Surrogate-model predictions for known or invented materials.

| Crystal | Symmetry | System | Functional | Work function φ [eV] |
|---|---|---|---|---|
| Nb2PdTe5 | C2/m | (001) surface | ML-r²SCAN+rVV10 | 5.00 |
| CrVWC | P4/nmm | (0 0 1) slab | ML-r2SCAN meta-GGA | 4.09 |
| V-phase AlSc2Si2 | - | (1 0 0) slab | ML-r2SCAN meta-GGA | 4.18 |
| ZnNi2Gd2 | P4/mbm | (1 0 1) slab | ML-r2SCAN meta-GGA | 3.11 |
| Ti3Nb4As4Rh | I-4m2 | (0 0 1) slab | ML-r2SCAN meta-GGA | 3.58 |
| Co3Cu2Si5Ni10 | P2_1/m | (0 0 1) slab | ML-r2SCAN meta-GGA | 4.74 |
| MoV5 | P-3m1 | (0001) slab | ML-r2SCAN meta-GGA | 3.82 |
| La2B3Br | P-6m2 | (0001) slab | ML-r²SCAN+rVV10 | 3.75 |
| BeCuTa | Imma | (0 1 3) slab | ML-r2SCAN meta-GGA | 4.33 |
| Pd8PtAs2 | C2/m | (102) surface | ML-r2SCAN meta-GGA | 4.87 |
| PbGaHf4 | R3m | (01-18) slab | ML-r2SCAN meta-GGA | 3.92 |
| VMg | Pnma | (0 0 1) slab | ML-r2SCAN meta-GGA | 3.60 |